- (2-1-12) TiBaTeO<sub>6</sub> surface (space group P312, #149): ML-DFT (r2SCAN) ionization potential (IP) 6.75 eV
- (010) Sn<sub>2</sub>HfO<sub>6</sub> surface (space group P2<sub>1</sub>/c, #14): ML-DFT (r2SCAN) E<sub>surf</sub> 1.46 J m⁻²